These calculated values have been blurred a little, so none is exact

theta-Al₂O₃, oxygen–aluminum divacancy (V_O–V_Al)
functional: approximate HSE06
donor level (+1/0) above Ev: 1.03 eV

monoclinic ZrO₂, Ga-for-Zr substitution adjacent to an Al-for-Zr substitution (Ga_Zr–Al_Zr)
functional: approximate HSE06
remark: the host may rearrange around Al_Zr–Ga_Zr(+1)
donor level (+1/0) above Ev: 0.35 eV